## LaB₂N₂ [No. 127]
ML-GGA-PBEsol results
incompressibility: 183 GPa

## Sc2AsP [P63/mmc]
ML-r²SCAN results
incompressibility: 96 GPa

## Sn₃Tb₅Li [No. 193]
ML-r²SCAN results
incompressibility: 61 GPa

## RaGaSn₄SbAu₄ [No. 1]
ML-r²SCAN results
incompressibility: 63 GPa

## BaSrSb2 [P-62m]
ML-r2SCAN+rVV10 results
incompressibility: 33 GPa

## Ce3Ni2Sn7 [Cmmm]
ML-r²SCAN results
incompressibility: 73 GPa

## NiIn₃PtRhY₃ [No. 123]
ML-r²SCAN results
incompressibility: 100 GPa

## KPb2F5 [P21/c]
ML-r²SCAN results
incompressibility: 35 GPa

## Mn₄Cu₃AgO₁₂ [No. 204]
ML-r2SCAN+U results
incompressibility: 222 GPa

## MnBaGeS₄ [No. 43]
ML-r2SCAN+rVV10 results
incompressibility: 37 GPa

## Tl₄Hf₃O₉ [No. 160]
ML-r²SCAN results
incompressibility: 122 GPa

## Mo₂CoFeLi₂As₂ [No. 38]
ML-r²SCAN results
incompressibility: 133 GPa

## AlBa₃Sb₂O₉ [No. 164]
ML-r2SCAN+rVV10 results
incompressibility: 161 GPa

## Al₄CoEr [No. 65]
ML-r²SCAN results
incompressibility: 106 GPa

## Sr4PbTaN3 [P21]
ML-r²SCAN results
incompressibility: 48 GPa

## In₂LaSb₂ [No. 166]
ML-r²SCAN results
incompressibility: 42 GPa